Estimates, from a fitted model

For each compound: ML-estimated thermal conductivity [W/m·K]; ML-estimated hardness [gigapascals]; ML-estimated coefficient of linear thermal expansion [ppm/°C]
strontium diselenite is 1.7 2.36 20.4
SrMgC2O6 is 3.1 3.76 15.6
Tl0.99Ni0.01 is 40 0.173 31.0
Bi0.98Ga1.02O3 is 2.6 5.1 6.8
Ga2ZnGeS6 [R3] is 2.0 4.59 9.0
Na2EuSn0.95Ge0.05S4 is 1.3 1.69 19.1
Zn0.8Mg0.2Se [P6_3mc] is 4.1 1.69 7.4
ZrGa0.16Si1.84 is 18 10.3 10.4
InSr3As3 is 1.2 3.10 14.5
NiZn5S8 is 1.9 3.26 11.9
LuLiO8S2 is 2.6 3.45 13.5
PrBr2.98I0.02 is 0.63 0.70 28.2
Ca0.03Sr0.97TiGeO5 is 2.3 5.9 9.2
Be0.2Zn0.8Se is 5.0 2.21 8.3
Ce2GeTe5 [Pbam] is 0.74 2.29 15.4
CsRe6S7.2O0.8Br3 is 1.5 2.50 20.8
Ca2.8693Sr0.0887Mn0.003Fe0.099Al1.94Si3O12 is 6.9 15.0 6.7
NiO3Si is 7.1 9.7 10.0
Sc3Si2Te6 [P-31c] is 1.5 2.21 13.5
Rb2SbIBr6 is 0.40 0.72 38.8
PrRbO2 is 2.6 3.94 13.2
SnBa2Te2O2 is 1.1 2.43 15.4
Al0.9Bi1.1O4Zn is 2.3 6.4 8.2
PdBi2Cs2F12 is 0.59 1.85 24.9